# ML estimates for known or invented materials (not simulated directly)

Calculations on BaSr2(TiO3)2F2 (space group Cmcm) with ML-DFT-r2SCAN yield a refractive index n of 2.04.